Estimates for ideal, clean interfaces

Formula  Method  Interfacial work of separation [J m-2]
Nd(0001) [P6$_3$/mmc] with a Mo$_3$Ge(100) [Pm-3n] overlayer  ML-predicted r²SCAN+rVV10  3.06